{"formula": "Y27MgSc9Zn3In8", "sg": "P4/mmm", "xc": "ML-r2SCAN meta-GGA", "absorptive part of the interband relative permittivity at 5 eV": 5.63}
{"formula": "Cs3Bi3O4(OH)4", "sg": "Cc", "xc": "ML-r2SCAN meta-GGA", "predicted hydrostatic deformation potential of the gap (dE_g/dlnV) [eV]": 0.47}
{"formula": "LuOBr", "sg": "P4/nmm", "xc": "ML-r2SCAN+rVV10 shifted to the HSE06 gap", "refractive index at 589 nm (E ⊥ c)": 2.10}
{"formula": "Co2GeF8", "sg": "P-1", "xc": "ML-r2SCAN+U", "phonon free energy at 100 K [meV atom⁻¹]": 55.0}
{"formula": "ordered Zr2.5Hf0.5Zn2", "sg": "P4/mmm", "xc": "ML-r2SCAN meta-GGA", "bulk modulus of elasticity [GPa]": 108}
{"formula": "V2OsZn", "sg": "P321", "xc": "ML-r2SCAN meta-GGA", "optical absorption per unit volume of a small spherical particle in water between 400 and 700 nm [μm²/μm³]": 8.61}
{"formula": "Si6H15BrN3CuO3", "sg": "P31c", "xc": "ML-r2SCAN+rVV10 and r2SCAN", "sum of IR intensities [km/mol]": 11092}
{"formula": "Li2Nb3TeSe6", "sg": "Amm2", "xc": "ML-r2SCAN meta-GGA", "absorptive part of the interband relative permittivity at 0.75 eV": 2.59}